According to ML-r²SCAN, Sn5MoAl4 (space group P4/mmm) has a R(650 nm) of 70 %.

According to ML-r²SCAN, monoclinic ScZr₃Y₆S₁₄ (space group Cm) has a product of electrical resistivity ρ and carrier mean free path λ of 67 ×10⁻¹⁶ Ω m².

At the ML-r²SCAN level, Mg5HgO6 (space group C2/m) shows an estimated rate of change of the minimum vertical gap with the natural logarithm of volume of -4.2 eV.

According to ML-r2SCAN+rVV10, orthorhombic V₂La₅Te₂ (space group Cmcm) has an ε_2 at 1 eV excluding the intraband (Drude) term of 31.

According to ML-r²SCAN, orthorhombic Np₂ClF₆ (space group Immm) has a vibrational free energy at 200 K of 22 meV/atom.

According to ML-r²SCAN, orthorhombic Co₇YLa₁₂Sr₆Ba₁₀ (space group Pnma) has an unscreened plasma energy of the conduction electrons of 1.4 eV.

According to ML-r2SCAN+rVV10, monoclinic Au₉Pd₂Bi₃Zn₉ (space group P2/c) has an electronic DOS g(E_F) of 0.31 per eV per atom.

At the ML-r2SCAN+U level, triclinic PdPuGeO₅ (space group P1̄) shows a DOS effective mass m*_DOS (holes) of 7 m₀.

According to ML-HSE, monoclinic SnH₂F₂ (space group P2₁) has an estimated lowest direct energy gap with spin–orbit effects of 5.0 eV.

At the ML-r²SCAN level, tetragonal SrPrZn₂Si₂Os₄ (space group I4/mmm) shows a ρλ along the worst axis of 40 ×10⁻¹⁶ Ω m².

According to ML-r²SCAN, rhombohedral Pt₄AgCu₄Ga₁₀ (space group R3̄m) has a R(650 nm) of 69 %.

According to ML-r²SCAN, CsCrTiS4 (space group I212121) has a slope of ln(magnetic moment) vs. ln(volume) of 0.2.

According to ML-r²SCAN, tetragonal Gd₁₆Sn₇SbAu₁₆ (space group P4/mbm) has a spin polarization of the current of -1 %.

According to ML-r²SCAN, tetragonal Zn₄CoMg₅ (space group P4/mmm) has a dielectric loss factor ε″ at 633 nm wavelength of 18.

According to ML-r²SCAN, monoclinic Sr₄AsCl₅ (space group C2/m) has a r2SCAN E_g w/o SOC of 2.2 eV.

According to ML-r²SCAN, ZnIn2Pt6 (space group P2/m) has an inverse volume compressibility of 193 GPa.

At the ML-r²SCAN level, La3YSc4In6Cu2 (space group P-3m1) shows a universal elastic anisotropy index of 0.8.

According to ML-r2SCAN+rVV10, trigonal Ca₁₁BaN₆ (space group P3̄m1) has a density ρ of 2.5 g cm⁻³.

At the ML-r2SCAN with HSE06's shift level, amorphous Al₀.₄₇Sr₀.₄₂Y₀.₁₁O₁.₂₉ (remark: a learned potential made the glass; this method failed a lab check) shows an index of refraction at 633 nm of 1.74.

According to ML-r²SCAN, cubic InRhPdAl (space group F4̄3m) has an ε_2 at 3 eV excluding the intraband (Drude) term of 8.

According to ML-r2SCAN+rVV10, tetragonal La₂PSb₄ (space group P4̄m2) has an ε_2 at 0.5 eV excluding the intraband (Drude) term of 50.

At the ML-r2SCAN+U and HSE06 level, TmPuO4 (space group I4122) shows a total intensity of the IR-active modes of 6104 km/mol.

According to ML-r²SCAN, trigonal IrLiSeS (space group P3̄m1) has a cell volume per atom of 17 Å^3/atom.

At the ML-r²SCAN level, tetragonal NiGaCu₂Sc (space group I4mm) shows a lowest principal unscreened plasma frequency of 5.0 eV.